Neither calculated nor measured, every value below is a machine-learned model's estimate of what the named method would find. Some random noise has been added.

Applied to NiAl(110) deposited over 3.4 atoms of Mg per square nanometre on Ti-terminated TiB$_2$(0001) (aluminium diboride type) (remark: not checked against measurements), ML-predicted r²SCAN gives the relaxed work of separation (cost per unit area of detaching the film, with the impurity on the more favourable face) as 1.61 J/m2.
Note that the ML-predicted HSE association energy for neutral defects (isolated defects minus complex) for the lithium-zirconium pair (Li_{i}–Zr_{i}) in monoclinic ordered Hf0.5Zr0.5O2 (Pc, no. 7, compositionally ordered alloy) is 0.2 eV.
The bulk-to-interface segregation energy obtained with ML-predicted r²SCAN for Hf at an interstitial site at the plane of contact between Zr$_2$Si and SiGe(110) (remark: an idealized interface) is -2.2 eV.
The association energy (neutral defects, energy cost of separating the pair) that ML-predicted HSE assigns to a substitutional Li impurity at the Si site adjacent to an Al interstitial defect in zinc-blende Si$_{0.5}$Ge$_{0.5}$ (ordered alloy structure) is 3.05 eV.
For a system consisting of a Cr interstitial complexed with Sc on a lattice site (Cr_i–Sc_Si) in Si, the ML-predicted HSE complex binding energy (> 0 is attractive) for neutral pair from neutral constituents is 1.85 eV.
Result for an interstitial S atom at the Re/SiGe(001) interface (remark: an idealized interface), ML-predicted r²SCAN level, energy of segregation (dopant at the optimal interface site minus dopant in the semiconductor): -3.45 eV.
Within ML-predicted r²SCAN, the bulk-to-interface segregation energy for a single Na interstitial at the buried interface of HfGe$_2$-covered Si(001) (remark: an idealized interface) comes to about -0.9 eV.
Note that the ML-predicted r²SCAN work of separation (relaxed separated slabs minus the joined interface, per unit area, with the impurity on its preferred side) for an overlayer of Bi(0001) on HfSi$_2$(111) (C49 type) with B at a coverage of 1.14 ML at the buried interface (remark: not checked against measurements) is 0.5 J/m2.
Turning to the nickel-palladium pair (Ni(Ga)–Pd(i)) in 3C-GaP, the ML-predicted HSE binding energy of the complex for neutral defects (isolated defects minus complex) amounts to 0.79 eV.
The ML-predicted HSE functional places the binding energy (neutral defects, > 0 is attractive) for the W-Mn pair (W_Ga–Mn_i) in zinc-blende gallium arsenide at 1.4 eV.
The entry for the Si-on-S substitution adjacent to Cu occupying one W site in ML WS$_2$ records the ML-predicted HSE pairing energy (isolated neutral defects minus neutral pair, positive if bound) as about 1.8 eV.
Our ML-predicted HSE estimate of the binding energy (positive if they attract) (between neutral defects) for the ruthenium-chlorine pair (Ru$_{\mathrm{Ge}}$–Cl$_{\mathrm{i}}$) in diamond-cubic Ge is 0.6 eV.
Estimated binding energy (positive if they attract) (between neutral defects) for C_{O}-W_{Ga} in monoclinic Ga₂O₃ (ML-predicted HSE): 1.3 eV.
For the interstitial detachment energy (cost of moving the added interstitial far from the cluster, all species neutral) of Ge (germanium) containing one Ta atom in an interstitial position attached to a vacancy decorated with one B on adjacent substitutional sites, ML-predicted HSE yields about 4.9 eV.
The entry for the Cu(111)/Sc-terminated ScB$_2$(0001) (aluminium diboride type) interface after the addition of Mn impurities at 2.6e14 cm⁻² (remark: not checked against measurements) records the ML-predicted r²SCAN work of separation (relaxed separated slabs minus the joined interface, per unit area, with the impurity on its preferred side) as 3.34 J/m2.
The ML-predicted HSE number for the complex binding energy (positive means attraction) for neutral defects of the (Sn_Ge–Ga_Ge) defect complex in diamond-cubic Ge (Fd-3m, no. 227) is about -0.3 eV.
With exchange and correlation described by ML-predicted HSE, the E_bind for neutral pair from neutral constituents (isolated defects minus complex) for a pair made of a Cu-on-Ga substitution and an O vacancy in beta-Ga2O3 is about 3.6 eV.
